According to ML-r2SCAN with HSE06 band edges, a Nb vacancy defect (Vac(Nb)) in monoclinic Nb2P4O15 in P21, #4 (optimal growth conditions for forming the defect) (remark: further charges may be stable) has a formation energy for EF in the middle of the band gap of 6.55 eV.

At the ML-r2SCAN with HSE06 band edges level, Ni on Cu's site in Cu3PSe4 in I-42m (in the growth that favours it most) (remark: further charges may be stable) shows a formation energy for EF in the middle of the band gap of 0.81 eV.

According to ML-r2SCAN with HSE06 band edges, a Ge substitutional on As (Ge(As)) in trigonal CaAs2O6 in P-31m, #162 (optimal growth conditions for forming the defect) (remark: further charges may be stable) has a formation energy for EF in the middle of the band gap of 0.80 eV.

At the ML-r2SCAN with HSE06 band edges level, N on Se's site in ZnSe2 in P43212 (in the growth that favours it most) (remark: further charges may be stable) shows a formation energy for EF in the middle of the band gap of 2.88 eV.

At the ML-r2SCAN+rVV10 with HSE06 band edges level, Sn on Se's site in Se in P3121 (in the growth that favours it most) (remark: further charges may be stable) shows a formation energy for EF in the middle of the band gap of 1.37 eV.

According to an ML model of the study of a defect (r2SCAN+rVV10, against HSE06's band edges), a F substitutional on S (F(S)) in monoclinic Ag2CdSnSe2S2 in C2, #5 (remark: further charges may be stable) has a defect formation energy E_f (EF at midgap, most favorable chemical potentials) of 1.11 eV.

At the ML-r2SCAN with HSE06 band edges level, an O vacancy defect (Vac(O)) in monoclinic K2FePu3O12 in C2/m, #12 (optimal growth conditions for forming the defect) (remark: further charges may be stable) shows a formation energy for EF in the middle of the band gap of 0.50 eV.

According to an ML model of the study of a defect (r2SCAN, against HSE06's band edges), a H interstitial defect (H(i)) in tetragonal HgZnSi2As4 in I-4, #82 (remark: further charges may be stable) has a defect formation energy E_f (EF at midgap, most favorable chemical potentials) of 1.62 eV.

At the ML-r2SCAN with HSE06 band edges level, a Te vacancy defect (Vac(Te)) in tetragonal Be4Te3O in P-4m2, #115 (optimal growth conditions for forming the defect) (remark: further charges may be stable) shows a formation energy for EF in the middle of the band gap of 3.16 eV.

According to ML-r2SCAN with HSE06 band edges, Tm on Sr's site in Sr2ZnMoO6 in I4/m (in the growth that favours it most) (remark: further charges may be stable) has a formation energy for EF in the middle of the band gap of 0.14 eV.

According to ML-r2SCAN+rVV10 with HSE06 band edges, a vanadium substitutional on Zn in hexagonal AgZnBSe3 in P63/m, #176 (optimal growth conditions for forming the defect) (remark: further charges may be stable) has a formation energy for EF in the middle of the band gap of 1.38 eV.

According to ML-r2SCAN with HSE06 band edges, W on As's site in BiAsO4 in P21/m (in the growth that favours it most) (remark: further charges may be stable) has a formation energy for EF in the middle of the band gap of 0.56 eV.

At the ML-r2SCAN with HSE06 band edges level, a Mg interstitial defect (Mg(i)) in monoclinic AlV3O9 in C2/c, #15 (optimal growth conditions for forming the defect) (remark: further charges may be stable) shows a formation energy for EF in the middle of the band gap of 0.42 eV.

At the ML model of the study of a defect (r2SCAN+rVV10, against HSE06's band edges) level, a H interstitial defect (H(i)) in anti-Ruddlesden-Popper Ba4Bi2O (remark: further charges may be stable) shows a defect formation energy E_f (EF at midgap, most favorable chemical potentials) of 0.86 eV.

According to ML-r2SCAN with HSE06 band edges, a Bi substitutional on Te (Bi(Te)) in triclinic Ge4Sb2Te6Se in P-1, #2 (optimal growth conditions for forming the defect) (remark: further charges may be stable) has a formation energy for EF in the middle of the band gap of 0.47 eV.

According to ML-r2SCAN+rVV10 with HSE06 band edges, a Se substitutional on S (Se(S)) in orthorhombic Nb2PS10 in P21212, #18 (optimal growth conditions for forming the defect) (remark: further charges may be stable) has a formation energy for EF in the middle of the band gap of 0.07 eV.

At the ML model of the study of a defect (r2SCAN, against HSE06's band edges) level, a H interstitial defect (H(i)) in monoclinic YMg3AsP2 in P21/m, #11 (remark: further charges may be stable) shows a defect formation energy E_f (EF at midgap, most favorable chemical potentials) of 1.24 eV.

According to ML-r2SCAN with HSE06 band edges, a F substitutional on S (F(S)) in orthorhombic indium monosulfide (InS) in Pnnm, #58 (optimal growth conditions for forming the defect) (remark: further charges may be stable) has a formation energy for EF in the middle of the band gap of 0.49 eV.

According to ML-r2SCAN+rVV10 with HSE06 band edges, a F substitutional on Se (F(Se)) in orthorhombic CdZn4Te4Se in Imm2, #44 (optimal growth conditions for forming the defect) (remark: further charges may be stable) has a formation energy for EF in the middle of the band gap of 1.39 eV.

According to ML-r2SCAN with HSE06 band edges, a Te substitutional on P (Te(P)) in triclinic silver vanadium phosphorus oxide (Ag2VO2(PO4)) in P-1, #2 (optimal growth conditions for forming the defect) (remark: further charges may be stable) has a formation energy for EF in the middle of the band gap of 1.50 eV.

At the ML-r2SCAN+rVV10 with HSE06 band edges level, a F substitutional on S (F(S)) in rhombohedral boron monosulfide (BS) in R-3m, #166 (optimal growth conditions for forming the defect) (remark: further charges may be stable) shows a formation energy for EF in the middle of the band gap of 3.50 eV.

At the ML-r2SCAN+rVV10 with HSE06 band edges level, a Te-on-Sr antisite (Te(Sr)) in orthorhombic Sr7Ca14Mg8Sb4Te35 in Pbam, #55 (optimal growth conditions for forming the defect) (remark: further charges may be stable) shows a formation energy for EF in the middle of the band gap of 1.17 eV.

According to ML-r2SCAN+rVV10 with HSE06 band edges, a native Se interstitial (Se(i)) in orthorhombic ordered CdTe0.75Se0.25 in Pmm2, #25 (optimal growth conditions for forming the defect) (remark: further charges may be stable) has a formation energy for EF in the middle of the band gap of 1.62 eV.

According to an ML model of the study of a defect (r2SCAN+rVV10, against HSE06's band edges), a Pb-on-Sc antisite (Pb(Sc)) in monoclinic Sc2PbSe4 in C2/m, #12 (remark: further charges may be stable) has a defect formation energy E_f (EF at midgap, most favorable chemical potentials) of 0.13 eV.